Estimates for ideal, clean interfaces

{"compound": "NiSb(0001)/NbAs(101)", "method": "ML-predicted r2SCAN+rVV10", "ideal work of separation (W_sep) [J/m²]": 2.7}
{"compound": "Ibam V6Si5(010) on Fd-3m LaNi2(100)", "method": "ML-predicted r2SCAN+rVV10", "ideal work of separation (W_sep) [J/m²]": 3.3}
{"compound": "TiAl(001)/Pt(110)", "method": "ML-predicted r2SCAN+rVV10", "ideal work of separation (W_sep) [J/m²]": 6.5}
{"compound": "Cu(111)/RbHoSe2(10-11)", "method": "ML-predicted r2SCAN+rVV10", "remark": "this method failed a lab check: work of separation", "ideal work of separation (W_sep) [J/m²]": 0.8}